Q: What does ML-r²SCAN+rVV10 give for orthorhombic Be3SeS2 in Fdd2, #43?
A: The linear pressure coefficient of Eg is -26 meV/GPa.

Task: estimate the ML-r2SCAN result for Sr2PtS3 in C2.
Answer: linear pressure coefficient of Eg -11 meV/GPa

Q: What does ML-r2SCAN give for rhombohedral HZr2(AsO4)3 in R-3c, #167?
A: The linear pressure coefficient of Eg is 23 meV/GPa.